Estimates for ideal, clean interfaces

* Fm-3m Na2Te(110) on C2/m BaBiO3(010): estimated r²SCAN+rVV10 work of separation 0.78 J/m2
* VTc(110) [Pm-3m]/Ti2N(110) [P4_2/mnm]: estimated r²SCAN+rVV10 work of separation 4.19 J/m2
* YPtSb(100) [F-43m]/CsN3(101) [I4/mcm]: estimated r²SCAN+rVV10 work of separation 0.82 J/m2
* PbCl2(100) [Pnma]/AgBr(100) [Fm-3m]: estimated r²SCAN+rVV10 work of separation 0.32 J/m2
* V2GaC(0001) [P6_3/mmc]/NiB(110) [Cmcm]: estimated r²SCAN+rVV10 work of separation 4.69 J/m2
* P4/nmm TaMoN(001) on P63/mmc Ti3SiC2(0001): estimated r²SCAN+rVV10 work of separation 3.58 J/m2
* MgAu(111) [Pm-3m]/Ir2P(111) [Fm-3m]: estimated r²SCAN+rVV10 work of separation 2.52 J/m2
* Al(111) bonded to Ti-terminated CaTiO3(010): estimated r²SCAN+rVV10 (remark: this method failed a lab check: a work of adhesion's change between two substrates) work of separation 1.46 J/m2
* Pt(100) [Fm-3m]/PbSe(100) [Fm-3m]: estimated r²SCAN+rVV10 (remark: this method failed a lab check: work of separation) work of separation 2.12 J/m2
* LaRh(010) [Cmcm]/Zr2Ni(211) [I4/mcm]: estimated r²SCAN+rVV10 work of separation 2.39 J/m2
* ThGe(100) [Fm-3m]/W(110) [Im-3m]: estimated r²SCAN+rVV10 work of separation 3.38 J/m2
* Ta5Ge3(110) [I4/mcm]/MnSb(10-10) [P6_3/mmc]: estimated r²SCAN+rVV10 work of separation 2.62 J/m2